Estimates, from a fitted model

Each compound, then its ML-estimated bandgap [eV]
AsKSr: 1.0
Sm0.5Nd0.5ClO: 4.6
Ba2NaAlS4: 3.9
Dy1.98Y0.02Ru2O7: 0.65
Ba0.75Sr2.25Li6Nb2O11: 4.0
rubidium hexabromoplatinate(IV): 1.8
Ba0.05Ca4.95N5Nb: 2.3
Bi3BrO6Zn2: 2.7
La4.6Nd0.4Cu6.33S7O4: 2.1
H16Li5N7: 4.9
LuPrTe3: 0.78
Ga2Li2Se6Si: 3.1
SnTe0.67S0.291O0.009I0.03: 0.50
CoGaN2 (Pna2_1): 1.5
AlKO6W2: 1.3
Ag2CuPS4: 2.4
CaP2O4: 5.7
AlGe2HO6: 5.7
As2K2La2S9: 2.6
LaS6Y3: 2.4
NiPb0.98Ba0.02O3 (R-3): 1.3
CeClS (P4/nmm): 2.2
CsCd4Ga5Se12: 2.3
Al0.04TePb0.96: 0.37
Er2Pd0.2Pt1.8O7: 1.8
Ag2BGaS4: 3.1
H2MgO5P2: 8.0
Cu0.25Zn0.75Ta2V2O11: 2.2
Ni0.75Cd1.25BiPO6: 3.1
Ba3Pr0.08In1.92P4O16: 4.0
Al2Br8Ca: 5.7
Cu1.97Zn0.833Mg0.147Ge0.09Si0.93Se4: 2.1